Surrogate-model predictions

cubic HfC(100)/cubic PtSn₂(111) interface; surrogate r2SCAN+rVV10; interfacial work of separation: 1.1 J/m2
Fm-3m HfB12(110) on Pm-3m TmMg(110); surrogate r2SCAN+rVV10; interfacial work of separation: 4.3 J/m2